Estimated by a model fitted to DFT

We ran surrogate r²SCAN+rVV10 on fcc Co(110) on a TiGa3(101) substrate and found that its work of separation per unit area is 4.19 J/m2.
We ran surrogate r²SCAN+rVV10 on Cu(001) on AlN(10−10) (wurtzite structure) (remark: this method failed its lab check) and found that its interface separation energy is 2.24 J/m2.